| crystal | space group | case | theory | migration barrier Em [eV] |
|---|---|---|---|---|
| Y3BBi | Pm-3m | Bi vacancy (Vac_Bi) diffusion, path: the easiest | ML-r2SCAN on a learned potential's paths | 2.5 |
| Mg24CrV5O30 | P-1 | Mg vacancy (Va_Mg) diffusion, ion charge: 2, path: the easiest | ML-r2SCAN+U on a learned potential's paths | 2.0 |
| Ba2SrGa4Bi2O12 | Pnma | Ba vacancy (Vac_Ba) diffusion, ion charge: 2, path: the easiest | ML-HSE06 on a learned potential's paths | 2.0 |
| Sc(HF)(BF4)2F | P2_1/m | H_i diffusion, ion charge: 1, path: the easiest | ML-r2SCAN on a learned potential's paths | 0.4 |
| silver aluminate | P31m | Al_i diffusion, ion charge: 2, path: the easiest | ML-HSE06 on a learned potential's paths | 1.3 |
| Sr3GeO | Pm-3m | O_i diffusion, path: the easiest | ML-r2SCAN+rVV10 on a learned potential's paths | 0.5 |
| ordered CaSe0.75S0.25 | P-43m | S_i diffusion, path: the easiest | ML-r2SCAN on a learned potential's paths | 0.6 |
| Be3Al4O9 | P-1 | Be vacancy (Vac_Be) diffusion, ion charge: 2, path: the easiest | ML-HSE06 on a learned potential's paths | 1.5 |